1. GaxAl1−xN (x = 0.125)/In0.25Al0.3125Ga0.4375N (substrate: Cd0.0625Zn0.9375O(0001)): ML-HSE06+SOC (remark: this method failed a lab check) conduction-band edge of the second layer above that of the first layer -1.24 eV
2. In0.1875Al0.375Ga0.4375As/In0.75Ga0.25As0.25P0.75 (substrate: In0.375Al0.625As(001)): ML-HSE06+SOC (remark: this method failed a lab check) conduction-band edge of the second layer above that of the first layer -0.29 eV
3. InxGa1−xP (x = 0.5)/AlxGa1−xAs (x = 0.375) (substrate: Al0.375Ga0.625As(110)): ML-HSE06+SOC (remark: this method failed a lab check) conduction-band edge of the second layer above that of the first layer 0.14 eV
4. In0.5Ga0.5As/In0.25Al0.75As on InAs(001): ML-HSE06+SOC (remark: this method failed a lab check) conduction-band edge of the second layer above that of the first layer 0.84 eV
5. CdS/Hg0.1875Cd0.3125Mg0.5S0.3125Se0.6875 (substrate: GaSb(001)): ML-HSE06+SOC (remark: this method failed a lab check) conduction-band edge of the second layer above that of the first layer 0.18 eV
6. Al0.8125Ga0.1875As0.4375P0.5625/GaAs0.125P0.625Sb0.25 (substrate: GaAs(001)): ML-HSE06+SOC (remark: this method failed a lab check) conduction-band edge of the second layer above that of the first layer 0.39 eV
7. In0.375Al0.1875Ga0.4375As/In0.75Al0.25As0.4375P0.5625 (substrate: InP(001)): ML-HSE06+SOC (remark: this method failed a lab check) conduction-band edge of the second layer above that of the first layer 0.19 eV
8. AlxGa1−xSb (x = 0.9375)/CdSe1−xTex (x = 0.3125) (substrate: GaSb(110)): ML-HSE06+SOC (remark: this method failed a lab check) conduction-band edge of the second layer above that of the first layer -1.09 eV